Estimates from a network trained on simulations for real and hypothetical materials (not simulated directly):

ML-r²SCAN+rVV10 run on C14H24CuN2O10Se4 (#2) finished: energy difference from the first conduction band to the next with the same spin = 1.05 eV